Estimates for ideal, clean interfaces

estimated r2SCAN+rVV10 predicts that Pm-3m LaPd3(110) on Fm-3m Cs2TeCl6(110) (remark: this method failed a lab check: work of separation) has an interface separation energy of 1.7 J/m^2.
estimated r2SCAN+rVV10 predicts that a film of TiSe(10-10) on ThN(111) has an interface separation energy of 2.05 J/m^2.
estimated r2SCAN+rVV10 predicts that Pm-3m Ti3InN(111) on P21/m ZrTe3(001) has an interface separation energy of 1.65 J/m^2.
estimated r2SCAN+rVV10 gives a film of SrHg(100) on SrN2O6(100) (remark: this method failed a lab check: work of separation) an interface separation energy of 3.18 J/m^2.
estimated r2SCAN+rVV10 gives a film of Ta(110) on Pd3P2S8(0001) (remark: this method failed a lab check: work of separation) an interface separation energy of 1.83 J/m^2.
estimated r2SCAN+rVV10 gives a film of LaCu2(10-11) on NiMnSb(100) an interface separation energy of 2.63 J/m^2.
estimated r2SCAN+rVV10 gives Fm-3m Al(110) on Fm-3m Ac(100) an interface separation energy of 2.14 J/m^2.
estimated r2SCAN+rVV10 gives a film of Cs2HgO2(001) on SrTe(100) an interface separation energy of 0.19 J/m^2.
estimated r2SCAN+rVV10 predicts that a film of Co2FeAl(111) on MgAl2C2(0001) (remark: this method failed a lab check: work of separation) has an interface separation energy of 2.45 J/m^2.
estimated r2SCAN+rVV10 gives a film of TaN(10-11) [P-62m] on MgSiN2(010) (remark: this method failed a lab check: work of separation) an interface separation energy of 2.24 J/m^2.
estimated r2SCAN+rVV10 gives P4/mmm BaNb4O6(001) on F-43m CuI(100) (remark: this method failed a lab check: work of separation) an interface separation energy of 0.85 J/m^2.
estimated r2SCAN+rVV10 gives F-43m AlP(111)B on F-43m GaAs(111)A an interface separation energy of 2.68 J/m^2.
estimated r2SCAN+rVV10 gives a film of Mn2Au(001) on As(0001) an interface separation energy of 2.24 J/m^2.
estimated r2SCAN+rVV10 predicts that a film of RuAl2(001) on Ca4As2O(101) has an interface separation energy of 1.39 J/m^2.
estimated r2SCAN+rVV10 gives Pnnm CrB4(101) on P4/nmm NdOCl(001) (remark: this method failed a lab check: work of separation) an interface separation energy of 0.62 J/m^2.
estimated r2SCAN+rVV10 gives La(111) on top of Zr-terminated Zr2SnC(0001) (remark: this method has passed no lab check, and failed one on pairs that react) a work of interfacial separation per unit area of 2.47 J/m^2.